Machine-learning estimates, not calculations

According to ML-predicted HSE06, Nb substituting for Hf next to substitutional Si on the O sublattice in monoclinic HfO2 (remark: shallow levels aren't counted) has a transition level below conduction band (+5/+3) of 3.46 eV.

At the ML-predicted HSE06 level, the Fe_Zr-La_Zr pair in monoclinic ZrO2 (remark: shallow levels aren't counted) shows a +1/0 level below the conduction band minimum of 4.51 eV.

According to ML-estimated HSE06, a Na atom occupying a Si site paired with S replacing a Si atom in silicon (remark: shallow levels aren't counted) has a transition level below conduction band (+1/0) of 0.4 eV.

According to ML-HSE06, Li in place of one Ga atom beside C at a Ga site in beta-Ga2O3 (C2/m) (remark: shallow levels aren't counted) has a distance of the +2/+1 level below the conduction band of 3.38 eV.

At the ML-estimated HSE06 level, interstitial F as a nearest neighbour of one Cu atom in an interstitial position in α-Al2O3 (R-3c) (remark: shallow levels aren't counted) shows a distance of the 0/-2 level below the conduction band of 0.57 eV.

According to ML-predicted HSE06, the Hf vacancy adjacent to the N_i defect in HfZrO4 (Pc) (an ordered alloy) (remark: shallow levels aren't counted) has a ε(+2/+1) measured down from the conduction band edge of 4.59 eV.

According to ML-estimated HSE06, Ge on the Ga site paired with interstitial Zn in InGaZnO4 (P2/m) (an ordered alloy) (remark: shallow levels aren't counted) has a +3/+1 level below the conduction band minimum of 0.49 eV.

At the ML-HSE06 level, the nearest-neighbour configuration of a single Cr interstitial and Sr at a site normally held by Si in orthorhombic Si2N2O (remark: shallow levels aren't counted) shows a charge transition level (+2/+1) below the conduction band minimum of 6.27 eV.